Estimates, from a fitted model

Columns: ML-estimated E_g [eV]; ML-estimated formation enthalpy [eV per atom]; ML-estimated volume per atom [Å³ per atom]
Hf0.97Fe0.03S2, 1.98 -1.74 22
SiK3F7, 9.18 -3.33 15.0
Cd3Te2S, 1.51 -0.58 30
Rb0.3Cs0.7PbI3, 1.92 -1.05 45
orthorhombic Se5SnYb2 (Cmc21, No. 36), 1.01 -1.36 25
HfTe0.1S1.9, 1.47 -1.73 23
SiSe0.4O1.6, 5.55 -2.62 16.8
CdSe4SnZn, 1.72 -0.62 27
K4S17Sn5Tb2Zn2, 2.53 -1.12 26
tetragonal BaHf0.08Zr0.92N2 (P4/nmm, No. 129), 1.94 -1.51 17.9
Na2Hg(SnSe3)2, 1.97 -0.62 29
rhombohedral Al0.2Fe1.8O3 (R-3c, No. 167), 2.27 -1.88 10.0
CsPRb2, 1.05 -0.36 38
Zn0.49Be0.51S, 4.36 -1.12 16.9
Fm-3m Mg0.44Ni0.56O, 4.15 -2.07 9.2
BaSn0.5Mg0.5BiF, 0.37 -1.92 27
AlGeLaO4, 3.90 -3.01 13.4
PbSn6Te10, 0.26 -0.27 32
P2S6SbTl, 2.30 -0.38 24
SrPbSe3, 0.99 -1.04 29
Ag2Ba2MnO2Se2, 1.28 -1.68 20
AsBiCuS, 0.66 -0.19 22
Zn2Hg0.9Cd0.1Se3, 1.35 -0.65 24
Sm2.5Pr0.5S4, 2.05 -2.37 23
AlI6Sc, 2.67 -1.10 39
Mo2O11Pb2Rb2, 2.57 -1.69 16.8
Gd4Ga0.85In0.15SbS9, 2.29 -1.73 22
AgAs3Ba2, 0.58 -0.91 28
EuCd1.8Zn0.2P2, 1.23 -0.76 23
Bi2Cs3F9, 4.78 -2.67 21
Sr0.99Mg0.01Fe2As2, 0.30 -0.62 19.0
C2 Sr2Si2As3P, 1.57 -0.76 24